Machine-learning estimates

monoclinic Ca2O6TeZr (P21/c) by ML-r2SCAN+U and HSE06 => ΣI_IR 12097 km/mol
monoclinic Dy2O6Se (C2/c) by ML-r2SCAN => ΣI_IR 5667 km/mol